Estimates, from a fitted model

Columns: ML-estimated band gap [electronvolts]; ML-estimated melting temperature [K]; ML-estimated θ_D [kelvins]
Sc0.9V0.1N0.83O0.15 | 1.38 2500 710
Na2Si2Hg3Se7.36O0.64 | 2.18 870 160
V0.8Co0.2Br2 | 2.09 950 160
GaH3NCl3 | 5.54 440 210
K2NaGaCl6 | 5.11 760 230
Cu0.88Ag0.1In0.92Rb0.08Te2 (I-42d, #122) | 0.99 1000 190
InSb2Se4Cl | 1.37 860 180
In0.87Ni0.13TaO4 | 4.43 2000 450
Mg1.19Al1.81O4 (Fd-3m, #227) | 7.55 2300 850
Cs2In2SnSe6 | 2.05 1000 140
BaPdO3 | 1.74 1600 290
Cl0.6Br0.4BiO | 2.94 920 190
dysprosium indate | 3.65 2300 410
Ba2GeTe2S2 | 1.71 1400 180
InRbTe2 (C2/c, #15) | 2.01 980 130
Cd(BO2)2 | 5.10 1500 550